Estimated by a model fitted to DFT

formula, space group, case, theory, result
diamond (carbon), -, Cr_i-Ni_i complex, ML-estimated HSE06, pair binding energy for Cr_i (q = +1) + Ni_i (q = 0) → (Cr_i-Ni_i) (q = +1) (positive means attraction) 1.71 eV
monoclinic hafnium oxide, P21/c, F_O-Ni_i complex, ML-predicted HSE06, pair binding energy for F_O (q = -1) + Ni_i (q = -2) → (F_O-Ni_i) (q = -3) (positive means attraction) 0.94 eV
alpha-quartz SiO2, P3221, Sc on Si's site next to Sn on Si's site, ML-HSE06, pair binding energy for Sc_Si (q = -1) + Sn_Si (q = -1) → (Sc_Si-Sn_Si) (q = -2) (positive means attraction) -1.07 eV
bixbyite In2O3, Ia-3, Si on In's site next to interstitial Co, ML-estimated HSE06, pair binding energy for Fermi energy at mid-gap (positive means attraction) -0.03 eV